These calculated values have been blurred a little, so none is exact.

We report the approximate r2SCAN segregation energy at the deepest site for vanadium in the Ti matrix (T = 600 K) as about -0.79 eV.
The value we adopt for the approximate r2SCAN segregation energy at the deepest site of Pt in the Al matrix (T = 500 K) is -0.97 eV.
When Ge dissolved in Co (hcp) at 550 K is treated with approximate r2SCAN, the segregation energy at the deepest site is -0.19 eV.
The short answer is that the approximate r2SCAN segregation energy at the deepest site for Rh in the Ti matrix (T = 800 K) is -0.95 eV.
The value we adopt for the approximate r2SCAN segregation energy at the deepest site of vanadium in the Ir matrix (T = 850 K) is -0.23 eV.
The approximate r2SCAN result for the segregation energy at the deepest site of La in the Mo matrix (T = 900 K) is about -2.5 eV.
If approximate r2SCAN is used for Hf in W at 900 K, the resulting segregation energy at the deepest site is -0.6 eV.
Checked the approximate r2SCAN segregation energy at the deepest site for Hg in the Pt matrix (T = 500 K) and got about -0.9 eV.
Here the segregation energy at the deepest site for S in the Ta matrix (T = 450 K) is given by approximate r2SCAN as about -3.4 eV.
System: Pd in Mo at 900 K; functional: approximate r2SCAN; segregation energy at the deepest site: -1.66 eV.
What does approximate r2SCAN give for the segregation energy at the deepest site of Sc in Pd at 900 K? 0.00 eV.
This section concerns Mn in the Pt matrix (T = 700 K), whose segregation energy at the deepest site in approximate r2SCAN is 0.10 eV.
Modelling Rh in Au at 550 K with approximate r2SCAN, one finds that the segregation energy at the deepest site is -0.04 eV.
We consider N in the Pd matrix (T = 800 K), for which the approximate r2SCAN segregation energy at the deepest site is -0.6 eV.
